# A fitted model's guesses for materials that may not exist (not simulated directly)

| Compound | Space group | Case | Theory | Remark | Result |
|---|---|---|---|---|---|
| inverse spinel magnesium gallate | #91 | lithium-on-magnesium substitution | ML-DD-RSH-CAM | further charges may be stable | transition level ε(-1/0) measured from the VBM 2.43 eV |
| MgY2Zr6N9 | #65 | - | ML-r²SCAN | - | incompressibility 231 GPa |